Q: What does ML-r²SCAN give for NiPd3Sb4Si2 in P-4m2?
A: The cohesive energy including spin-orbit coupling is 3.81 eV atom⁻¹.

Q: What does ML-r2SCAN+rVV10 give for Ba2SiCu3Sb4 in P-4m2?
A: The cohesive energy including spin-orbit coupling is 3.72 eV atom⁻¹.

Q: What does ML-r²SCAN give for Ba5CaRhAu in C2?
A: The cohesive energy including spin-orbit coupling is 2.99 eV atom⁻¹.

Q: What does ML-r2SCAN+rVV10 give for Cl2HgPb in R-3m?
A: The cohesive energy including spin-orbit coupling is 2.19 eV atom⁻¹.

Q: What does ML-r²SCAN give for Ca3Pt4Zn2 in C2/m?
A: The cohesive energy including spin-orbit coupling is 4.12 eV atom⁻¹.

Task: estimate the ML-r2SCAN+rVV10 result for AsTe2 in P21.
Answer: cohesive energy including spin-orbit coupling 2.48 eV atom⁻¹

Q: What does ML-r2SCAN+rVV10 give for Ge7OsTe16 in I-4?
A: The cohesive energy including spin-orbit coupling is 2.95 eV atom⁻¹.

Task: estimate the ML-r²SCAN result for MgPt2In2 in C2/m.
Answer: cohesive energy including spin-orbit coupling 3.89 eV atom⁻¹

Q: What does ML-r2SCAN+rVV10 give for As2BaSe8Sn in P-42m?
A: The cohesive energy including spin-orbit coupling is 3.21 eV atom⁻¹.

Q: What does ML-r²SCAN give for IrPt9Bi2 in P4/mmm?
A: The cohesive energy including spin-orbit coupling is 4.64 eV atom⁻¹.

Q: What does ML-r²SCAN give for Au4Y3Zn4 in Immm?
A: The cohesive energy including spin-orbit coupling is 3.62 eV atom⁻¹.

Q: What does ML-r²SCAN give for BiGa10La in Pmmm?
A: The cohesive energy including spin-orbit coupling is 2.87 eV atom⁻¹.

Task: estimate the ML-r²SCAN result for CoTaZn2 in Fm-3m.
Answer: cohesive energy including spin-orbit coupling 3.79 eV atom⁻¹

Task: estimate the ML-r2SCAN+rVV10 result for BiSbTe4Tl2 in P2/m.
Answer: cohesive energy including spin-orbit coupling 2.39 eV atom⁻¹

Q: What does ML-r²SCAN give for Ir3La2PtS4 in P-4m2?
A: The cohesive energy including spin-orbit coupling is 5.50 eV atom⁻¹.

Q: What does ML-r²SCAN give for As2Ge6Sb3Se in C2/m?
A: The cohesive energy including spin-orbit coupling is 3.15 eV atom⁻¹.

Task: estimate the ML-r²SCAN result for Nd2IrPdAs2O2 in P-4m2.
Answer: cohesive energy including spin-orbit coupling 5.67 eV atom⁻¹

Task: estimate the ML-r2SCAN+rVV10 result for AsBi2In3 in I4/mmm.
Answer: cohesive energy including spin-orbit coupling 2.46 eV atom⁻¹

Task: estimate the ML-r²SCAN result for CCu in P-3m1.
Answer: cohesive energy including spin-orbit coupling 5.46 eV atom⁻¹

Q: What does ML-r²SCAN give for Fr2SnGeI2O12 in P312?
A: The cohesive energy including spin-orbit coupling is 3.54 eV atom⁻¹.

Task: estimate the ML-r2SCAN+rVV10 result for Ba5Bi2OS in P4/mmm.
Answer: cohesive energy including spin-orbit coupling 4.16 eV atom⁻¹

Task: estimate the ML-r²SCAN result for GaRuSn2 in P4/mmm.
Answer: cohesive energy including spin-orbit coupling 3.75 eV atom⁻¹

Q: What does ML-r²SCAN give for SrAuIn in P-6m2?
A: The cohesive energy including spin-orbit coupling is 3.24 eV atom⁻¹.

Task: estimate the ML-r²SCAN result for GaLiMgSe in F-43m.
Answer: cohesive energy including spin-orbit coupling 2.88 eV atom⁻¹